junction between In₀.₂₅Ga₀.₇₅As and Cd₀.₆₂₅Mg₀.₃₇₅S on InP(001) / ML-HSE06 with spin–orbit coupling (remark: this method failed a lab check) / hole barrier from the first layer into the second: 1.73 eV
NbSe₃ (10-1) [P2₁/m] deposited on YPO₄ (100) [I4₁/amd], coincidence cell 2 / ML-r2SCAN+rVV10 (remark: this method failed a lab check) / work of separation: 0.34 J/m²
junction between β-Al₀.₇₅Ga₁.₂₅O₃ and β-Al₀.₅In₀.₂₅Ga₁.₂₅O₃ on β-Ga₂O₃(−201) / an ML model of a dielectric-dependent hybrid with spin–orbit coupling (remark: this method failed a lab check) / hole barrier from the first layer into the second: -0.26 eV
K₂PaNp₂S₆ [C2/m] / ML-r2SCAN+rVV10 / predicted band gap: 0.46 eV
a-Al₀.₄₄Si₀.₃₁Ta₀.₁₈Y₀.₀₇O₀.₉₂N₀.₆₁ / ML-r²SCAN (remark: a learned potential made the glass) / predicted gap with tail states: 2.81 eV
BaZrO₃ [Pm-3m], O vacancy (v_O) diffusion, ion charge: -2, path: the easiest / ML-r2SCAN on a learned potential's paths / migration barrier: 0.69 eV
NbO-type WN / ML-r²SCAN / resistivity at 300 K: 18.9 μΩ cm
Dy₄YBi₃O₁₂ [P-3m1], Dy hopping between interstitial positions, ion charge: 3, path: the easiest / ML-r2SCAN on a learned potential's paths / migration barrier: 1.71 eV
NaTm₂In₃Cu₆ [P4/mmm] / ML-r²SCAN / plasma frequency: 4.99 eV
(010) ZrSiTe₄ surface [Cmc2₁] / ML-r²SCAN / ionization potential: 4.82 eV
Hf6Ti3In2P12 [P4/mbm] / ML-r²SCAN / plasma frequency: 3.25 eV
SiSnCSeS [I-4m2], at T = 300 K / ML-r²SCAN / isotopically pure lattice thermal conductivity: 20.3 W/(m K)
Ge₂SiO₆ [C2/c], N on the O site / ML-r2SCAN with HSE06 band edges (remark: further charges may be stable) / transition level above valence band (0/-1): 3.30 eV
K₃(CO₃)F [R-3c], O vacancy defect / ML-HSE06 (remark: further charges may be stable) / transition level above valence band (+1/0): 2.30 eV
junction between In₀.₃₁₂₅Ga₀.₆₈₇₅As and ZnS on AlAs(110) / ML-HSE06 with spin–orbit coupling (remark: this method failed a lab check) / electron barrier from the first layer into the second: 0.27 eV
TiRuFe₆ [Pm-3m] / ML-r²SCAN / shear modulus: 74 GPa